| Crystal | Symmetry | Method | E<sub>CB2</sub> − E<sub>CB1</sub> [eV] |
|---|---|---|---|
| AcGeBO5 | P3121 | ML-r2SCAN | 1.4 |
| Cs<sub>2</sub>CuCl<sub>3</sub> | C2/c, No. 15 | ML-r²SCAN+rVV10 | 0.9 |
| CaGaH5 | P21/c | ML-r2SCAN | 0.1 |
| As22H18Ag4Sn4O8 | P1 | ML-r²SCAN+rVV10 | 0.3 |
| Be(H2)(SH) | Pmc21 | ML-r²SCAN+rVV10 | 0.3 |
| CsHo<sub>2</sub>Ag<sub>3</sub>Te<sub>5</sub> | Cmcm, No. 63 | ML-r²SCAN+rVV10 | 0.0 |
| CaZr<sub>2</sub>TeO<sub>8</sub> | Cmmm, No. 65 | ML-r2SCAN | 2.2 |
| K<sub>2</sub>HfBr<sub>2</sub>Cl<sub>4</sub> | C2/m, No. 12 | ML-r²SCAN+rVV10 | 0.1 |
| Sr<sub>2</sub>H<sub>18</sub>Cl<sub>8</sub>O<sub>8</sub>P<sub>2</sub> | P-1, No. 2 | ML-r²SCAN+rVV10 | 0.7 |
| MgGaAsS | R3m, No. 160 | ML-r²SCAN+rVV10 | 0.9 |
| Lu<sub>3</sub>AlO<sub>6</sub> | R-3, No. 148 | ML-r2SCAN | 0.7 |
| KAl(PO<sub>4</sub>)F | Pna2<sub>1</sub>, No. 33 | ML-r2SCAN | 1.3 |
| Tl2TiO3 | Cmcm | ML-r2SCAN | 0.4 |
| C<sub>16</sub>H<sub>28</sub>N<sub>2</sub>O<sub>16</sub>Sn<sub>2</sub> | P-1, No. 2 | ML-r²SCAN+rVV10 | 0.2 |
| Rb2ClOF | P4/mmm | ML-r²SCAN+rVV10 | 1.4 |
| Sn<sub>2</sub>Te<sub>2</sub>Se<sub>5</sub> | C2, No. 5 | ML-r²SCAN+rVV10 | 0.5 |